Surrogate-model predictions

| Compound | Method | Remark | Result |
|---|---|---|---|
| P21/c La2Si2O7(011) on Fm-3m CdF2(110) | ML-estimated r²SCAN+rVV10 | - | work of separation (WoS) 1.32 J/m² |
| Nb₂O₅(110) with an Al(111) overlayer | ML-estimated r²SCAN+rVV10 | this method failed a lab check: a work of adhesion's change between two substrates | interfacial cleavage energy 1.26 J/m² |
| TaNi₂(112) [I4/mmm]/NaMgAs(001) [P4/nmm] | ML-estimated r²SCAN+rVV10 | this method failed a lab check: work of separation | work of separation (WoS) 2.11 J/m² |
| NiAs(10-10) [P6₃/mmc]/K(100) [Im-3m] | ML-estimated r²SCAN+rVV10 | - | work of separation (WoS) 1.26 J/m² |
| AuSn(10-10) [P6₃/mmc]/Sr(0001) [P6₃/mmc] | ML-estimated r²SCAN+rVV10 | - | work of separation (WoS) 1.85 J/m² |
| CoO(100) [Fm-3m]/Cs₂O(10-14) [R-3m] | ML-estimated r²SCAN+rVV10 | - | work of separation (WoS) 0.78 J/m² |
| ZrRu(100) [Pm-3m]/ZrB₁₂(100) [Fm-3m] | ML-estimated r²SCAN+rVV10 | - | work of separation (WoS) 4.59 J/m² |
| I41md TaAs(001) on P6/mmm YCu5(10-10) | ML-estimated r²SCAN+rVV10 | - | work of separation (WoS) 2.05 J/m² |
| CaAg(010) [Cmcm]/Co(110) [Fm-3m] | ML-estimated r²SCAN+rVV10 | - | work of separation (WoS) 2.2 J/m² |
| TaRu(101) [P4/mmm]/Os(10-10) [P6₃/mmc] | ML-estimated r²SCAN+rVV10 | - | work of separation (WoS) 5.95 J/m² |
| Sb₂Te(0001) [P-3m1]/AlNbO₄(001) [C2/m] | ML-estimated r²SCAN+rVV10 | this method failed a lab check: work of separation | work of separation (WoS) 0.25 J/m² |
| TaC(100) [Fm-3m]/LaP(100) [Fm-3m] | ML-estimated r²SCAN+rVV10 | this method failed a lab check: work of separation | work of separation (WoS) 1.13 J/m² |